Estimated by a model fitted to DFT

According to ML-predicted r2SCAN+rVV10, Pm-3m TmAu(110) on P63/mmc Ti3Al(0001) has a work of separation of 2.9 J/m².
At the ML-predicted r2SCAN+rVV10 level, I41/a BaWO4(001) on R-3c LaAlO3(01-12) shows a work of separation of 1 J/m².
At the ML-predicted r2SCAN+rVV10 level, P-3m1 SrMg2As2(0001) on Fm-3m LaN(100) shows a work of separation of 1.3 J/m².
According to ML-predicted r2SCAN+rVV10, P-3m1 ZrTe2(0001) on P6/mmm SrPd5(10-10) has a work of separation of 1.4 J/m².
At the ML-predicted r2SCAN+rVV10 level, Pm-3m HoTl(110) on Cc Cu2GeS3(010) (remark: this method failed a lab check: work of separation) shows a work of separation of 2.1 J/m².
According to ML-predicted r2SCAN+rVV10, Nd2O2Se(01-11) grown on FeAs2(010) has a work of separation of 0.6 J/m².
According to ML-predicted r2SCAN+rVV10, FeNi3(111) grown on ZnPdF6(0001) (remark: this method failed a lab check: work of separation) has a work of separation of 2.7 J/m².
According to ML-predicted r2SCAN+rVV10, Im-3m Na(110) on Pnma BaCu2S2(001) (remark: this method failed a lab check: work of separation) has a work of separation of 1.2 J/m².
At the ML-predicted r2SCAN+rVV10 level, KErS2(10-14) grown on InF3(0001) shows a work of separation of 0.8 J/m².
According to ML-predicted r2SCAN+rVV10, NbTe4(110) grown on TiW(100) [bcc (100)] has a work of separation of 2.9 J/m².
According to ML-predicted r2SCAN+rVV10, Sb(01-15) grown on MoP2(010) has a work of separation of 0.7 J/m².
At the ML-predicted r2SCAN+rVV10 level, ScSb(100) grown on KH(100) (remark: this method failed a lab check: work of separation) shows a work of separation of 0.5 J/m².
According to ML-predicted r2SCAN+rVV10, Ti8C5(01-12) grown on VRh3(100) has a work of separation of 4.3 J/m².
According to ML-predicted r2SCAN+rVV10, Ta(110) grown on SrMg2N2(10-11) (remark: this method failed a lab check: work of separation) has a work of separation of 1.4 J/m².
According to ML-predicted r2SCAN+rVV10, Ac2O3(0001) grown on trigonal La2O3(0001) has a work of separation of 1.9 J/m².
At the ML-predicted r2SCAN+rVV10 level, F-43m AlSb(100) on P63cm GdInO3(10-10) shows a work of separation of 1.9 J/m².
At the ML-predicted r2SCAN+rVV10 level, Nb3Ge(100) grown on InTe(111) shows a work of separation of 2.5 J/m².
At the ML-predicted r2SCAN+rVV10 level, Ag(001) on RuO2(100) (rutile structure) (remark: this method has passed no lab check, and failed one on pairs that react) shows a work of separation of 1.3 J/m².
At the ML-predicted r2SCAN+rVV10 level, Pm-3m TiIr3(100) on Pbam Ru5Si3(010) shows a work of separation of 5 J/m².
At the ML-predicted r2SCAN+rVV10 level, PdGa(100) grown on SrTiO3(100) (remark: this method failed a lab check: work of separation) shows a work of separation of 1 J/m².
According to ML-predicted r2SCAN+rVV10, GdSb(100) grown on AlGaN2(010) [wurtzite (10-10)] (remark: this method failed a lab check: work of separation) has a work of separation of 1.5 J/m².
At the ML-predicted r2SCAN+rVV10 level, K2PtS2(011) grown on GaSb(110) shows a work of separation of 0.3 J/m².
At the ML-predicted r2SCAN+rVV10 level, I4/mmm In(001) on Fm-3m La(100) shows a work of separation of 2 J/m².
At the ML-predicted r2SCAN+rVV10 level, Ni3S2(10-11) grown on SnF3(100) (remark: this method failed a lab check: work of separation) shows a work of separation of 0.4 J/m².
At the ML-predicted r2SCAN+rVV10 level, Pt2Te3(0001) grown on In(101) shows a work of separation of 0.6 J/m².
According to ML-predicted r2SCAN+rVV10, VRh3(110) grown on ZrB12(100) has a work of separation of 4.3 J/m².
At the ML-predicted r2SCAN+rVV10 level, CaGa4O7(100) grown on CaGeN2(101) shows a work of separation of 2.7 J/m².
According to ML-predicted r2SCAN+rVV10, SrO(100) grown on Cu2ZnGeSe4(001) has a work of separation of 0.7 J/m².
At the ML-predicted r2SCAN+rVV10 level, P63/mmc AlTi4N3(0001) on P213 RhSi(100) shows a work of separation of 4.5 J/m².
At the ML-predicted r2SCAN+rVV10 level, Fm-3m NaBr(100) on P213 ZrOS(100) shows a work of separation of 0.8 J/m².
According to ML-predicted r2SCAN+rVV10, LaBi(100) grown on Yb(100) has a work of separation of 1.4 J/m².
According to ML-predicted r2SCAN+rVV10, P3121 IrGe4(10-11) on Immm Ti3B4(001) has a work of separation of 3 J/m².